ML estimates

ML-r2SCAN+rVV10 run on BiSb3Te3S3 (Cm) finished: hole mass = 0.27 m_e
ML-r2SCAN+rVV10 run on C6H18HgMnN4Sb2Se5 (P-1) finished: hole mass = 7 m_e
ML-r2SCAN+U run on Ta6Cd6CuNi2O24 (P-1) finished: hole mass = 9 m_e
ML-r2SCAN+rVV10 run on PbGeS4 (C2/m) finished: hole mass = 0.8 m_e
ML-r2SCAN+rVV10 run on C13H13ClN2O2 (P21) finished: hole mass = 9 m_e
ML-r2SCAN+rVV10 run on Mg2Cs2S2Se (P-3m1) finished: hole mass = 1.8 m_e
ML-DFT (r2SCAN) run on Zn2NaRb3F8 (P4/mmm) finished: hole mass = 2.3 m_e
ML-DFT (r2SCAN) run on Na2CsH3 (Cmcm) finished: hole mass = 2.1 m_e